Estimated by a model fitted to DFT

With estimated r2SCAN+rVV10, we obtain for Im-3m Ir3Ge7(100) on I-4 Cu2ZnGeTe4(001) (remark: this method failed a lab check: work of separation) a work of separation of 1.32 J/m².

Calculations on Pm-3m TbZn(100) on P-421c Pd4S(001) with estimated r2SCAN+rVV10 yield a work of separation of 4.72 J/m².

With estimated r2SCAN+rVV10, we obtain for CdSiAs₂(110) covered by YbSi₂(10-11) (remark: this method failed a lab check: work of separation) a work of separation of 1.19 J/m².

With estimated r2SCAN+rVV10, we obtain for Cu₂MgSiS₄(110) covered by LaB₆(111) (remark: this method failed a lab check: work of separation) a work of separation of 0.91 J/m².

Calculations on LaH₂(111) covered by Fe(111) with estimated r2SCAN+rVV10 yield a work of separation of 2.89 J/m².

Calculations on Im-3m Nb(100) on Pbam Pb3O4(100) with estimated r2SCAN+rVV10 (remark: this method failed a lab check: work of separation) yield a work of separation of 3.97 J/m².

With estimated r2SCAN+rVV10, we obtain for AgAuF₄(110) covered by BiOI(001) a work of separation of 0.33 J/m².

With estimated r2SCAN+rVV10, we obtain for Co₂Si(100) covered by Ti₃Al(10-10) a work of separation of 5.47 J/m².

With estimated r2SCAN+rVV10, we obtain for SiS₂(010) covered by ZrRu(111) (remark: this method failed a lab check: work of separation) a work of separation of 2.47 J/m².

Calculations on ScS(100) covered by Nb₃Pt(100) with estimated r2SCAN+rVV10 yield a work of separation of 2.33 J/m².

Calculations on P4/mbm Hf3Si2(110) on P63/mmc Zr2InN(10-10) with estimated r2SCAN+rVV10 yield a work of separation of 2.21 J/m².

Calculations on Pm-3m TbMg(100) on P21/c Co2Al9(001) with estimated r2SCAN+rVV10 yield a work of separation of 2.93 J/m².